Estimated by a model fitted to DFT

estimated HSE06 run on HfO2 (Pca21), Fe on Hf's site next to interstitial H finished: binding energy of the complex formed via Fe_Hf(0) + H_i(+1) → Fe_Hf–H_i(+1) = 0.28 eV